# Machine-learning estimates for materials that may not exist

Pb2OsO6 [P21/c], O_i diffusion, path: the easiest
functional: ML-r2SCAN on a learned potential's paths
migration barrier: 0.85 eV

KAlF4(001) [P4/mbm] covered by NbP(001) [I41md]
functional: ML-r2SCAN+rVV10
remark: this method failed a lab check
work of separation W_sep: 0.16 J/m^2

WPd23Sb12Te12 [P-62m]
functional: ML-r2SCAN meta-GGA
K0: 106 GPa

CuAlS2(101) [I-42d] covered by YScO3(001) [Pnma], fit 2
functional: ML-r2SCAN+rVV10
remark: this method failed a lab check
work of separation W_sep: 1.59 J/m^2

RaSiTeSe2 [Pnma], (013) face
functional: ML-r2SCAN meta-GGA
surface energy σ: 0.27 J/m^2

Nb6OsZn [Pm-3], (110) face
functional: ML-r2SCAN meta-GGA
vacuum work function: 3.89 eV

Zr8OSr2 [C2/m]
functional: ML-HSE06 hybrid DFT
predicted electronic band gap: 0.00 eV

interface between NbTi and amorphous ZrO2
functional: ML-r2SCAN meta-GGA
remark: a learned potential made the glass; this method failed a lab check
metal gate effective work function: 3.83 eV

SrHfO3/BaZr0.5Ti0.5O3 on SrTiO3(001)
functional: an ML model of a dielectric-dependent hybrid with spin–orbit coupling
remark: this method failed a lab check
band offset VBM(SrHfO3) − VBM(BaZr0.5Ti0.5O3): -0.31 eV

Cd0.0625Mg0.9375Se0.5Te0.5/Al0.5625Ga0.4375Sb heterostructure, (110) orientation, at the in-plane lattice constant of Al0.1875Ga0.8125Sb
functional: ML-HSE06 with spin–orbit coupling
remark: this method failed a lab check
band offset VBM(Cd0.0625Mg0.9375Se0.5Te0.5) − VBM(Al0.5625Ga0.4375Sb): -1.68 eV

BiLuO3/KNbO3 heterostructure, (001) orientation, at the in-plane lattice constant of SrZr0.75Sn0.25O3
functional: an ML model of a dielectric-dependent hybrid with spin–orbit coupling
remark: this method failed a lab check
band offset VBM(BiLuO3) − VBM(KNbO3): 0.57 eV

Si15Se54Ti31 glass
functional: ML-r2SCAN+rVV10
remark: a learned potential made the glass
E_form: -0.85 eV per atom